Output of a DFT surrogate for real and hypothetical materials:

| formula | symmetry | case | theory | formation energy of a close antisite pair [eV] |
|---|---|---|---|---|
| Hf5Sb3N | P63/mcm | pair of Sb_Hf and Hf_Sb antisite defects, charge: 0 | ML-DFT-r2SCAN | 3.29 |
| Gd2MgO4 | Pnma | pair of Gd_Mg and Mg_Gd antisite defects, charge: 0 | ML-DFT-r2SCAN | 1.37 |
| Ag3BiCd2O6 | C2/m | Ag and Cd on each other's sites, charge: 0 | ML-DFT-r2SCAN | 1.49 |
| TbZn7Pd3 | Immm | Zn and Tb on each other's sites, charge: 0 | ML-DFT-r2SCAN | 1.65 |
| Hf3CN | R3m | pair of C_N and N_C antisite defects, charge: 0 | ML-DFT-r2SCAN | -0.13 |
| HfTiSb | P4/nmm | pair of Ti_Sb and Sb_Ti antisite defects, charge: 0 | ML-DFT-r2SCAN | 2.58 |
| NiCr3S6 | R-3 | pair of Ni_Cr and Cr_Ni antisite defects, charge: 0 | ML-DFT-r2SCAN | 0.43 |
| Ag7Ir | Fm-3m | pair of Ir_Ag and Ag_Ir antisite defects, charge: 0 | ML-DFT-r2SCAN | 0.10 |
| AcBiO4 | C2/c | Bi and Ac on each other's sites, charge: 0 | ML-DFT-r2SCAN | 1.99 |
| YRhIn5 | P4/mmm | pair of In_Rh and Rh_In antisite defects, charge: 0 | ML-DFT-r2SCAN | 2.41 |
| SbH16C12Br2N | P1 | pair of H_Br and Br_H antisite defects, charge: 0 | ML-DFT-r2SCAN | 1.84 |
| B5AsN4 | P-3m1 | As and B on each other's sites, charge: 0 | ML-r2SCAN+rVV10 | 5.07 |
| Sr3AlN3 | Cmce | pair of Al_Sr and Sr_Al antisite defects, charge: 0 | ML-r2SCAN+rVV10 | 4.02 |
| MgSc3 | Pm-3m | pair of Sc_Mg and Mg_Sc antisite defects, charge: 0 | ML-DFT-r2SCAN | 0.48 |
| YMg2Pd | Cmcm | pair of Mg_Y and Y_Mg antisite defects, charge: 0 | ML-DFT-r2SCAN | 1.06 |
| Ir3Pt | Pbam | Pt and Ir on each other's sites, charge: 0 | ML-DFT-r2SCAN | 0.09 |
| Y3Ag3Ga8 | Immm | pair of Ag_Ga and Ga_Ag antisite defects, charge: 0 | ML-DFT-r2SCAN | 0.21 |
| Be4BCl3F8 | Amm2 | pair of Be_Cl and Cl_Be antisite defects, charge: 0 | ML-DFT-r2SCAN | 5.55 |
| CaAmV2O8 | I-4m2 | Ca and Am on each other's sites, charge: 0 | ML-DFT-r2SCAN | 1.27 |
| SrSb4O11 | P6322 | pair of Sb_Sr and Sr_Sb antisite defects, charge: 0 | ML-DFT-r2SCAN | 6.49 |
| Pt2B7 | Pbam | B and Pt on each other's sites, charge: 0 | ML-DFT-r2SCAN | 2.56 |
| Ni2W(CO)8 | I4/mcm | pair of Ni_W and W_Ni antisite defects, charge: 0 | ML-DFT-r2SCAN | 3.21 |
| Mg2VF6 | P42/mnm | V and Mg on each other's sites, charge: 0 | ML-r2SCAN+U | 1.04 |
| HfMo3S8 | P-6m2 | Mo and Hf on each other's sites, charge: 0 | ML-r2SCAN+rVV10 | 1.29 |
| Cu2V3HfS8 | Pmna | V and Hf on each other's sites, charge: 0 | ML-DFT-r2SCAN | 0.21 |
| CaPtAu2 | Cmcm | pair of Au_Pt and Pt_Au antisite defects, charge: 0 | ML-DFT-r2SCAN | 0.16 |
| LaZnTl | P63/mmc | Zn and Tl on each other's sites, charge: 0 | ML-DFT-r2SCAN | 0.32 |
| BaBAsO5 | P3121 | pair of As_B and B_As antisite defects, charge: 0 | ML-DFT-r2SCAN | 2.82 |
| MgHfMn2 | P4/mmm | pair of Mg_Mn and Mn_Mg antisite defects, charge: 0 | ML-DFT-r2SCAN | 0.27 |
| TaAg6Sn2Ge2Au8 | I4/mmm | pair of Ge_Au and Au_Ge antisite defects, charge: 0 | ML-DFT-r2SCAN | 0.19 |
| Ba2IrIn | Cm | pair of In_Ir and Ir_In antisite defects, charge: 0 | ML-DFT-r2SCAN | 0.89 |
| Li2WO4 | P2/c | pair of W_Li and Li_W antisite defects, charge: 0 | ML-DFT-r2SCAN | 3.72 |